| Compound | Space group | Method | Remark | Result |
|---|---|---|---|---|
| (111) cubic Cd$_2$Er surface | Fd$\bar{3}$m, #227 | ML-DFT-r2SCAN | - | surface energy per unit area 1.05 J m-2 |
| Sr$_{0.5}$Pb$_{0.5}$Zr$_{0.25}$Ge$_{0.75}$O$_3$/PbTiO$_3$ heterojunction grown on KTa$_{0.25}$Nb$_{0.75}$O$_3$(001) | - | an ML model of a dielectric-dependent hybrid + spin-orbit coupling | this method failed a lab check | barrier height for holes going from Sr$_{0.5}$Pb$_{0.5}$Zr$_{0.25}$Ge$_{0.75}$O$_3$ to PbTiO$_3$ -0.42 eV |
| Ce3ReSi2Sn7Ru | P4/nmm | ML-DFT-HSE06 | - | estimated band-gap energy 0.00 eV |
| Ag3BeF5 | Fdd2 | ML-DFT-r2SCAN | - | static dielectric constant 9.0 |
| (20$\bar{2}$1) hexagonal As$_{14}$Co$_{18}$Hf$_9$Ni surface | P$\bar{6}$m2, #187 | an ML model of the study of adsorption in HSE06 (starting from r2SCAN's structures) | - | hybrid-DFT (HSE06) adsorption energy for *H -1.18 eV |
| CuSc2La(216) | No. 123 | ML-DFT-r2SCAN | - | E$_{vac}$ − E$_F$ 3.12 eV |
| Pb(001) on TaN-ended Ta2N(10−11) (ε-Fe2N structure) | - | ML-r2SCAN+rVV10 | this method failed a lab check | separation work 1.33 J m-2 |
| As(01$\bar{1}$2)/1L PtSe$_2$ junction | - | ML-r2SCAN+rVV10 | - | unrelaxed work of separation W$_{sep}$ 0.37 J m-2 |